Formula & Space group & System & Functional & Median lifetime (heat carriers) [ps] \\
\hline
monoclinic ordered ZnGeSb$_{0.5}$As$_{1.5}$ & C2 & temp. 300 K & ML-r²SCAN+rVV10 & 70 \\
cubic LaAu$_{3}$In$_{4}$O$_{12}$ & Im$\bar{3}$ & temp. 300 K & ML-DFT (r2SCAN) & 32.2 \\
Ge2SeS & P21/m & at 300 K & ML-r²SCAN+rVV10 & 11.9 \\
MgHg2CdSe4 & I-42m & at 300 K & ML-r²SCAN+rVV10 & 3.55 \\
monoclinic BaMn$_{3}$(P$_{2}$O$_{7}$)$_{2}$ & P2$_{1}$/c & temp. 300 K & ML-DFT (r2SCAN) & 8.2 \\
hexagonal Ca$_{5}$(AsO$_{4}$)$_{3}$Cl & P6$_{3}$/m & temp. 300 K & ML-DFT (r2SCAN) & 1.90 \\
CuAlTeS & Cc & at 300 K & ML-r²SCAN+rVV10 & 63 \\
monoclinic CuIrAsO$_{6}$ & C2/c & temp. 300 K & ML-r²SCAN+U & 10.6 \\
Al3InSb3As & P3 & at 300 K & ML-r²SCAN+rVV10 & 120 \\
trigonal MgSr$_{8}$S$_{16}$ & P$\bar{3}$m1 & temp. 300 K & ML-r²SCAN+rVV10 & 7.8 \\
monoclinic KAlH$_{4}$SeO$_{6}$ & C2/c & temp. 300 K & ML-DFT (r2SCAN) & 2.93 \\
orthorhombic CoV$_{2}$O$_{6}$·2H$_{2}$O & Pnma & temp. 300 K & ML-r²SCAN+U & 6.7 \\
orthorhombic PmCuS$_{2}$ & Pnma & temp. 300 K & ML-DFT (r2SCAN) & 9.7 \\
orthorhombic ordered Ti$_{2}$SnIr$_{2}$Se$_{0.5}$S$_{0.5}$ & Cmc2$_{1}$ & temp. 300 K & ML-DFT (r2SCAN) & 23.9 \\
monoclinic ordered Ba$_{0.75}$Ca$_{0.25}$MgF$_{4}$ & Cm & temp. 300 K & ML-DFT (r2SCAN) & 1.83 \\